A fitted model's guesses for known or invented materials.

We ran ML-r2SCAN+rVV10 on a-Ti–Si–O (28.7 at.% Ti, 4.7 at.% Si and 66.7 at.% O) (remark: a learned potential made the glass) and found that its mass density is 3.6 g/cm³. When amorphous Co58Al28B14 is calculated with ML-r2SCAN (remark: a learned potential made the glass), the mass density is 6.6 g/cm³. When amorphous La68Mo17W15 oxide is calculated with ML-r2SCAN+rVV10 (remark: a learned potential made the glass), the mass density is 6.3 g/cm³. When a-Hf–Zn–Si–O–N (29.8 at.% Hf, 6 at.% Zn, 4.4 at.% Si, 29.8 at.% O and 29.8 at.% N) is calculated with ML-r2SCAN+rVV10 (remark: a learned potential made the glass), the mass density is 8.9 g/cm³. When a-AsTeSe (atomic ratio As:Te:Se = 11:9:80) is calculated with ML-r2SCAN+rVV10 (remark: a learned potential made the glass), the mass density is 4.4 g/cm³. When a-Ti–Sr–O–N (31.7 at.% Ti, 11.7 at.% Sr, 19.8 at.% O and 36.8 at.% N) is calculated with ML-r2SCAN+rVV10 (remark: a learned potential made the glass), the mass density is 4.2 g/cm³. When amorphous La51Ta27Ti22 oxide is calculated with ML-r2SCAN+rVV10 (remark: a learned potential made the glass), the mass density is 6.4 g/cm³. When amorphous As55Ca35Al10 oxide is calculated with ML-r2SCAN+rVV10 (remark: a learned potential made the glass), the mass density is 3.9 g/cm³. When CoCrW metallic glass (atomic ratio Co:Cr:W = 60:25:15) is calculated with ML-r2SCAN (remark: a learned potential made the glass), the mass density is 10.5 g/cm³. We ran ML-r2SCAN+rVV10 on a-In–Zn–Sn–O (19 at.% In, 17.3 at.% Zn, 5.9 at.% Sn and 57.7 at.% O) (remark: a learned potential made the glass) and found that its mass density is 6.4 g/cm³. We ran ML-r2SCAN on FeCoMo metallic glass (atomic ratio Fe:Co:Mo = 67:19:14) (remark: a learned potential made the glass) and found that its mass density is 8.4 g/cm³. When a-In–W–Hf–O (15.2 at.% In, 10.4 at.% W, 6.8 at.% Hf and 67.6 at.% O) is calculated with ML-r2SCAN+rVV10 (remark: a learned potential made the glass), the mass density is 7.2 g/cm³. We ran ML-r2SCAN+rVV10 on a-MgTeSeS (atomic ratio Mg:Te:Se:S = 36:26:6:32) (remark: a learned potential made the glass) and found that its mass density is 3.9 g/cm³. We ran ML-r2SCAN+rVV10 on a-Zr–Hf–Bi–Ti–O (12.5 at.% Zr, 11.4 at.% Hf, 7.6 at.% Bi, 3.1 at.% Ti and 65.4 at.% O) (remark: a learned potential made the glass) and found that its mass density is 7.4 g/cm³. We ran ML-r2SCAN+rVV10 on a-Ge–Hf–Ta–O (13.7 at.% Ge, 9.6 at.% Hf, 8.6 at.% Ta and 68.1 at.% O) (remark: a learned potential made the glass) and found that its mass density is 6.4 g/cm³. We ran ML-r2SCAN+rVV10 on a-Zn–Ga–O (41 at.% Zn, 7.2 at.% Ga and 51.8 at.% O) (remark: a learned potential made the glass) and found that its mass density is 5.4 g/cm³. When amorphous Si67Al20B13 oxynitride with 39% N is calculated with ML-r2SCAN+rVV10 (remark: a learned potential made the glass), the mass density is 2.6 g/cm³. When a-Al–Y–O–N (32.4 at.% Al, 12 at.% Y, 33.3 at.% O and 22.2 at.% N) is calculated with ML-r2SCAN+rVV10 (remark: a learned potential made the glass), the mass density is 3.8 g/cm³. We ran ML-r2SCAN+rVV10 on a-Si–B–P–La–O (20.8 at.% Si, 8.3 at.% B, 3.1 at.% P, 2.4 at.% La and 65.4 at.% O) (remark: a learned potential made the glass) and found that its mass density is 2.5 g/cm³. When a-B–Si–O–N (21 at.% B, 18.6 at.% Si, 43.5 at.% O and 16.9 at.% N) is calculated with ML-r2SCAN+rVV10 (remark: a learned potential made the glass), the mass density is 2.1 g/cm³. We ran ML-r2SCAN+rVV10 on amorphous Si69Sr26K5 oxide (remark: a learned potential made the glass) and found that its mass density is 2.9 g/cm³. When FeMoZrB metallic glass (atomic ratio Fe:Mo:Zr:B = 55:20:7:18) is calculated with ML-r2SCAN (remark: a learned potential made the glass), the mass density is 7.9 g/cm³. We ran ML-r2SCAN on amorphous Co72Ga18Zr7B3 (remark: a learned potential made the glass) and found that its mass density is 8.5 g/cm³. We ran ML-r2SCAN+rVV10 on a-Al–Si–B–O (17.2 at.% Al, 16.8 at.% Si, 2.6 at.% B and 63.4 at.% O) (remark: a learned potential made the glass) and found that its mass density is 2.5 g/cm³.